A fitted model's guesses for known or invented materials:

Crystal  Theory  Remark  φBn [eV]
film of tetragonal VNi3(001) on orthorhombic MgSiN2(010)  ML-r2SCAN+rVV10 with HSE06 band edges  this method failed a lab check  2.69